Values estimated by a neural network for known or invented materials

ML-DFT-r2SCAN run on amorphous Co5La18Ni67Si10 (remark: a learned potential made the glass) finished: formation energy = -0.26 eV/atom
ML-DFT-r2SCAN run on amorphous W76Fe16Al8 (remark: a learned potential made the glass) finished: formation energy = 0.35 eV/atom
ML-r2SCAN+rVV10 run on amorphous Ti66Cr21Al13 oxide (remark: a learned potential made the glass) finished: formation energy = -3.04 eV/atom
ML-DFT-r2SCAN run on amorphous B8Cu23Fe45Si24 (remark: a learned potential made the glass) finished: formation energy = 0.00 eV/atom
ML-DFT-r2SCAN run on amorphous Ni43Zr13Ti23B21 (remark: a learned potential made the glass) finished: formation energy = -0.36 eV/atom
ML-DFT-r2SCAN run on amorphous Cu65Ti35 (remark: a learned potential made the glass) finished: formation energy = 0.00 eV/atom
ML-DFT-r2SCAN run on amorphous B17Mo83 (remark: a learned potential made the glass) finished: formation energy = 0.16 eV/atom
ML-r2SCAN+rVV10 run on amorphous Sn0.82Ba0.18O1.82 (remark: a learned potential made the glass) finished: formation energy = -1.92 eV/atom